Note: every value here is a machine-learned estimate of the named method's result; none was calculated or measured. Some random noise has been added.

The ML-predicted r²SCAN prediction for the segregation energy (best interface site versus semiconductor bulk, negative values favour pile-up) of zinc on a host lattice site at the interface of SiGe (100) with an overlayer of CoSi₂ (remark: an idealized interface) is -0.8 eV.
For an extra lithium atom between lattice sites at the plane of contact between Sr₅Ge₃ and Si (110) (remark: an idealized interface), we find the ML-predicted r²SCAN interfacial dopant segregation energy to be -0.6 eV.
In this work, the bulk-to-interface segregation energy for interstitial oxygen at the boundary between Si (110) and a film of NiB (remark: an idealized interface) at the ML-predicted r²SCAN level is -1.22 eV.
Evaluating the bulk-to-interface transfer energy (dopant energy at the best interface site minus that in the semiconductor) for antimony occupying one Si site at the buried interface of PtIn₂ (relaxed from COD 9009697)-covered Si (100) (remark: an idealized interface) with ML-predicted r²SCAN gives -1.6 eV.
We consider an extra palladium atom between lattice sites sitting between the CuSe₂ film and the Ge (111) surface (remark: an idealized interface), for which the ML-predicted r²SCAN segregation energy (dopant energy at the best interface site minus that inside the semiconductor) is -1.2 eV.
The ML-predicted r²SCAN functional places the dopant segregation energy for carbon on the Si sublattice located at the Si (110)/ZrSi₂ boundary (remark: an idealized interface) at -0.5 eV.
Going by ML-predicted r²SCAN, the interfacial dopant segregation energy for the chromium interstitial at the junction of La and Ge (100) (remark: an idealized interface) should be about -2.5 eV.
With ML-predicted r²SCAN, the interfacial segregation energy (energy at the preferred interface site, taking the semiconductor interior as zero) for substitutional zinc on the Ge site where Nb meets Ge (100) (remark: an idealized interface) is -0.7 eV.
In the ML-predicted r²SCAN description of one bismuth atom in place of a host Si atom at the SiGe (110) face beneath a layer of IrGe (remark: an idealized interface), the segregation energy (negative when the best interface site is more stable than a site inside the semiconductor) is about -1.67 eV.
The bulk-to-interface transfer energy (dopant energy at the best interface site minus that in the semiconductor) obtained with ML-predicted r²SCAN for the manganese interstitial at the Si (100) face beneath a layer of YPb₂ (relaxed from COD 1523371) (remark: an idealized interface) is -1.8 eV.
ML-predicted r²SCAN predicts the dopant segregation energy (positive if the dopant prefers the semiconductor interior to every interface site) for an interstitial aluminum atom at the junction of Li and Si (100) (remark: an idealized interface) to be -2.2 eV.
The short answer is that the ML-predicted r²SCAN bulk-to-interface segregation energy for Fe₃Si on Si (111) with gallium at a site normally held by Si at the interface (remark: an idealized interface) is -1.11 eV.
For the segregation energy per atom (most stable interface position minus a position inside the semiconductor) for a single palladium interstitial at the Si (100) face beneath a layer of Ni₃Sb (remark: an idealized interface), the ML-predicted r²SCAN value is -1.6 eV.
Density functional theory with ML-predicted r²SCAN puts the bulk-to-interface transfer energy (dopant energy at the best interface site minus that in the semiconductor) for interstitial silver at an interface site in the Ru/Si (110) stack (remark: an idealized interface) at -2.30 eV.
For the interfacial segregation energy (energy at the preferred interface site, taking the semiconductor interior as zero) for an interstitial molybdenum atom at the plane of contact between TaGe₂ (CrSi2 type) and Si (110) (remark: an idealized interface), the ML-predicted r²SCAN value is -2.5 eV.
